## amorphous Si73Y23Ta4 oxynitride with 6% N
an ML model of a learned potential results
density: 3.18 g/cc

## InLi2Se4 (Imm2)
ML-GW (G0W0@r²SCAN) results
estimated energy gap: 1.94 eV

## amorphous Sb oxynitride with 5% N
ML-r2SCAN meta-GGA results
remark: a learned potential made the glass
formation energy per atom: -1.62 eV atom⁻¹

## CuZn2Ga6 (R3), (0001) surface
ML-RPBE results
ΔE_O (RPBE): 0.31 eV

## ordered GaAs0.875P0.125 (F-43m), Ga vacancy migration, ion charge: 3, path: the easiest
ML-r²SCAN+rVV10 on a learned potential's paths results
migration barrier E_m: 2.07 eV

## Al7ScP8 (F-43m)
ML-r²SCAN+rVV10 results
mean linear CTE at room temperature: 3.0 ppm/°C

## YSiPN4 (I-4)
ML-r2SCAN meta-GGA results
K_0: 164 GPa

## Fd-3m ZnGa2O4(100) on Fdd2 Ni3As4(110)
ML-r²SCAN+rVV10 with HSE06 band edges results
valence band lineup (film measured from the substrate): -3.00 eV

## Rb2Sr(SeO3)2 (R-3m), (10-14) surface
ML-r2SCAN meta-GGA results
surface energy σ: 0.30 J m-2

## Sc dissolved in Rh at 400 K
ML-r2SCAN meta-GGA results
free energy of solute segregation to grain boundaries: -0.54 eV

## Li2(O3)2(O2)Cl2 (Cmmm)
ML-r2SCAN meta-GGA results
enthalpy of formation: -0.34 eV atom⁻¹

## MoNbF6 (P-1)
ML-r²SCAN+U results
modulus of rigidity (G): 16.1 GPa

## AlSb (P63mc), native Al interstitial
ML-r²SCAN+rVV10 with HSE06 band edges results
remark: further charges may be stable
ε(+1/0) − E_v: 1.54 eV

## BaxPb1−xZrO3 (x = 0.5)/LaAlxY1−xO3 (x = 0.5), pseudomorphic on NdScO3(001)
an ML model of a dielectric-dependent hybrid with spin–orbit coupling results
remark: this method failed a lab check
valence band lineup (first layer measured from the second layer): 0.60 eV

## Sr3Zr9Ti2Se3 (C2/m)
ML-r2SCAN meta-GGA results
K_0: 62 GPa

## Nb3N5Sb (C2), (201) surface
ML-r²SCAN+rVV10 results
surface energy σ: 1.24 J m-2